Predictions of a model fitted to DFT for known or invented materials (not simulated directly)

[ML-r2SCAN with HSE06 band edges] LaIr2 on In2AsP(001) (remark: this method failed a lab check): Schottky barrier to the valence band = 0.96 eV
[ML-r2SCAN+rVV10] AsBaLi2NaO8Zn3 [Cm]: C44 = 45.6 GPa